Estimated by a model fitted to DFT

Crystal  Case  Functional  Remark  (+/0) thermodynamic transition level above the valence band edge [eV]
ferroelectric orthorhombic hafnium oxide  complex formed by sulfur at the oxygen position and tungsten at the hafnium position  surrogate DFT-HSE06  shallow levels aren't counted  3.49